Estimates, from a fitted model

Table. ML-estimated thermal conductivity [W/(m K)].
Rh4Ce4F5: 2.38
CdTa2S6: 3.41
CsBiO2: 1.10
Mg2SrAs2: 5.8
Fe2SiO5 (P-1): 7.6
Cu4FeBa2SiAs6: 1.29
RbHgCl3: 0.84
Cd0.84Ba0.16S: 1.56
NaRb3Se2: 1.14
Ca0.33Sr0.67F2 (Fm-3m): 3.77
Lu2Yb2Er2C6O21: 3.18
MnAs2Se4: 2.29
K2WCl6 (potassium hexachlorotungstate(IV)): 1.23
GaCu2AgSe4: 3.09
HfPdSb: 5.7
Co6P4Se: 6.1
YbBe2P2: 8.0
Lu4Yb9Sb3S27: 0.98
Li6Sn2Se7: 2.43
CaLaSeO: 13.7
AgRb2Sb: 0.82
Mg3SbO4: 5.4
CoFeS2 (R-3m, rhombohedral): 3.70
Sb3AuO6 (P-1): 2.28
Sc0.02Al0.98N (P63mc): 54
Ag3SbS4: 0.487
CuBaSO: 1.72
Pd0.7Zr0.3: 18.8
Y0.09Al0.91N: 7.4
Cu0.55Ag0.368Na0.032InTe2: 1.41
Sn0.1Pb0.9S: 1.09
SrSe3: 1.16